Machine-learning estimates (not simulated directly):

Crystal  Symmetry  Method  Predicted energy gap [eV]
Ca2Y3Cu5O10  P-1  ML-r2SCAN  1.7
Fe4Pd15Pt  P4/mmm  ML-r2SCAN  0.0
CaPdCuIn  F-43m  ML-r2SCAN  0.0
YGaTeO6  P21/c  ML-r²SCAN+rVV10  3.6
In24CCs22Te  P-4m2  ML-r²SCAN+rVV10  0.1
Hg3Ba4ZrGe4  P-42m  ML-r²SCAN+rVV10  0.0
LaO2  I-42d  ML-r2SCAN  3.1
Mg2Ta2Mn5Re  P1  ML-r2SCAN  0.0